Estimated by a model fitted to DFT

β-Si3N4, nearest-neighbor pair of substitutional selenium on the nitrogen sublattice and a magnesium atom occupying a silicon site
functional: ML-predicted HSE06
remark: shallow levels aren't counted
transition level above valence band (0/-1): 1.09 eV

zircon-type hafnium silicate, interstitial vanadium diffusion, charge state +3
functional: ML-predicted hybrid DFT (HSE06)
migration barrier: 0.82 eV

sapphire (Al2O3), nearest-neighbour configuration of Zr at a site normally held by Al and a single K interstitial
functional: surrogate HSE06
binding energy evaluated at mid-gap: -0.25 eV

4H-SiC (space group P63mc), Te on Si's site next to vanadium (V, which isn't a vacancy) on Si's site
functional: ML-predicted HSE
binding energy ((Te_Si-vanadium_Si)^{-1} formed from Te_Si^{0} + vanadium_Si^{-1}, isolated defects minus complex): 0.47 eV

zinc-blende AlAs (space group F-43m), complex of a N interstitial and a Ni_i interstitial
functional: estimated HSE06
binding energy (positive if they attract) (N_i(0) + Ni_i(0) → N_i–Ni_i(0)): 0.69 eV

baddeleyite (ZrO2), W on Zr's site next to interstitial H
functional: estimated HSE06
pair binding energy (W_Zr(-1) + H_i(-1) → W_Zr–H_i(-2)): 0.04 eV

diamond, Cl on C's site next to S on C's site
functional: ML-estimated HSE06
remark: shallow levels aren't counted
-1/-2 level, VBM-referenced: 4.95 eV

bixbyite Y2O3, Zr in place of one Y atom next to a Mn interstitial
functional: surrogate HSE06
remark: shallow levels aren't counted
ε(+4/+3) − E_V: 1.42 eV